# ML estimates for materials that may not exist (not first-principles results)

We ran an ML model of the study of adsorption in HSE06 (starting from r2SCAN's structures) on the (001) AgCrP₂O₇ surface (P2₁/c, monoclinic) and found that its H adsorption energy (HSE06) is -0.25 eV.

When the (40-3) Au₃Ga₄ surface (C2/m, monoclinic) is calculated with an ML model of the study of adsorption in HSE06 (starting from r2SCAN's structures), the E_ads of OH (HSE06) is -0.29 eV.

When the (001) TiSiS surface (P4/nmm, tetragonal) is calculated with ML-DFT (r2SCAN), the adsorption energy of NH₃ calculated with the r²SCAN functional is -0.77 eV.

When the (011) Sr₃Ni₄Ge₄ surface (Immm, orthorhombic) is calculated with an ML model of the study of adsorption in HSE06 (starting from r2SCAN's structures), the E_ads of COOH (HSE06) is -1.86 eV.

When the (0001) LiCu₃B surface (P6/mmm, hexagonal) is calculated with an ML model of the study of adsorption in HSE06 (starting from r2SCAN's structures), the E_ads of OH (HSE06) is -0.97 eV.

When the (10-10) LaLi surface (P6₃/mmc, hexagonal) is calculated with ML-DFT (r2SCAN), the r²SCAN ΔE_ads(F) is -3.10 eV.

When a (310)-oriented surface of calcium hafnium oxide (CaHfO₃) (I4/m, tetragonal) is calculated with an ML model of the study of adsorption in HSE06 (starting from r2SCAN's structures), the H adsorption energy (HSE06) is 0.86 eV.

We ran ML-DFT (r2SCAN) on the (112) W₄B surface (P-4m2, tetragonal) and found that its adsorption energy of OH calculated with the r²SCAN functional is -1.72 eV.

We ran ML-BEEF-vdW, on RPBE's structures on the (11-2) Zr₃HfC₄ surface (C2/m, monoclinic) and found that its adsorption energy ΔE_N calculated with the BEEF-vdW functional is -0.40 eV.

We ran an ML model of the study of adsorption in HSE06+D4 (starting from r2SCAN's structures) on the (130) TiHf₄N₆ surface (Cmcm, orthorhombic) and found that its CO adsorption energy (HSE06+D4) is -1.59 eV.

When the (111) surface of TiB3H2 (P4/m) is calculated with ML-RPBE, the DFT-RPBE adsorption energy E_ads of N is -0.69 eV.

We ran ML-RPBE on the (10-11) surface of LaMg2Li9 (R-3m) and found that its DFT-RPBE adsorption energy E_ads of H is -0.55 eV.

We ran an ML model of the study of adsorption in HSE06 (starting from r2SCAN's structures) on the (01-12) Re₄As₆Se₃ surface (R3m, rhombohedral) and found that its E_ads of CO (HSE06) is -1.60 eV.

We ran ML-RPBE on the (113) surface of Ti5Zn2Al (P4/mmm) and found that its DFT-RPBE adsorption energy E_ads of H is -1.06 eV.

We ran ML-RPBE on the (01-12) Ti₄C surface (R3m, rhombohedral) and found that its RPBE-calculated adsorption energy E_ads for HCOO is -3.54 eV.

When the (001) TlCaVO₄ surface (Pnma, orthorhombic) is calculated with ML-RPBE, the DFT-RPBE adsorption energy E_ads of N is 2.85 eV.